tetragonal CuMg2GaSe4 (I-42m), substitutional zinc impurity at the copper site (ZnCu), in the growth that favours it most by ML-r2SCAN with HSE06 band edges (remark: further charges may be stable) → formation energy with Fermi level in mid gap 0.1 eV
monoclinic Zn5Sn3VN9 (P2_1) by ML-DFT-r2SCAN → predicted band gap 1.3 eV
orthorhombic WO3(100) with an Al(111) overlayer by ML-r2SCAN+rVV10 (remark: this method failed a lab check) → work of separation 1.5 J/m²
IrNi/HfO2 interface, interfacial oxygen 4.5 nm⁻² by ML-DFT-r2SCAN (remark: a learned potential made the glass; this method failed a lab check) → effective work function 5.3 eV
a-Ni58Ge8As24Sb10 (at.%) by ML-DFT-HSE06 (remark: a learned potential made the glass) → predicted gap without tail states 2.7 eV
rhombohedral Mg2Mn3CO9 (R3) by ML-r2SCAN and HSE06 → static dielectric constant 12
amorphous Fe73Co18Nb9 by ML-DFT-r2SCAN (remark: a learned potential made the glass) → formation energy 0.1 eV/atom
AgTcO4(001) with a NiAl(110) overlayer by ML-r2SCAN+rVV10 (remark: this method failed a lab check) → work of separation 1.8 J/m²
tetragonal Cs2LiH2Cl(101) (P4/mmm) by ML-r2SCAN+rVV10 → surface energy 0.3 J/m²
a-Ga27As37Se36 (at.%) by ML-r2SCAN+rVV10 (remark: a learned potential made the glass) → Young's modulus 36 GPa
Mn3GaH (P4mm), (111) surface by ML-DFT-r2SCAN → work function 4.4 eV
orthorhombic Ti2Co3Si4 (Cmce) by ML-DFT-r2SCAN → plasma frequency 2.5 eV
monoclinic Au2B2SeS3(20-1) (C2) by ML-DFT-r2SCAN → surface energy 0.2 J/m²
LaGa0.25Sc0.75O3/BiSc0.25In0.75O3 heterostructure (substrate: Sr0.5Pb0.5HfO3(001)) by an ML model of a dielectric-dependent hybrid + spin-orbit coupling (remark: this method failed a lab check) → electron barrier from the first layer into the second -1.8 eV
a-GeO2–TiO2–SiO2 (72 mol% GeO2, 17 mol% TiO2, 11 mol% SiO2) by ML-DFT-r2SCAN (remark: a learned potential made the glass) → static dielectric constant 6.5
cubic Co7Si8Ni4Ir3 (F-43m) by ML-DFT-r2SCAN → bulk modulus 232 GPa
Nb3Se4(10-10)/LiNbS2(0001) [P6_3/mmc] interface by ML-r2SCAN+rVV10 with HSE06 band edges (remark: this method failed a lab check) → electron barrier 0.8 eV
KLiYF5 (P21/c) by ML-DFT-r2SCAN → bulk modulus 55 GPa
cubic ZrO2(110) with a La2Zr2O7(110) overlayer, fit 2 by ML-r2SCAN+rVV10 (remark: this method failed a lab check) → work of separation 1.8 J/m²
CaPdAgLa2 (P4/nmm) by ML-r2SCAN+rVV10 → bulk modulus 44 GPa
monoclinic Tl2ZnS2 (Pm) by ML-G0W0 with spin-orbit coupling → predicted band gap 1.6 eV
rhombohedral bismuth (Bi) (R-3m), single zirconium impurity atom by ML-r2SCAN+rVV10 → heat of solution from its element 0.8 eV
rhombohedral Y4ThTiN4 (R-3m) by ML-r2SCAN+U → predicted band gap 0.0 eV
a-Si60C15O6H19 (at.%, 2.457 g/cc) by ML-DFT-r2SCAN (remark: a learned potential made the glass) → static dielectric constant 14